A fitted model's guesses for possibly hypothetical materials.

Q: What does ML-r2SCAN give for the (12-32) surface of Pr2YMgIn3Cu5 in R-3m?
A: The work function is 3.5 eV.

Task: estimate the ML-r2SCAN result for TiMoSi2(110) surface in P4/mbm.
Answer: work function 4.4 eV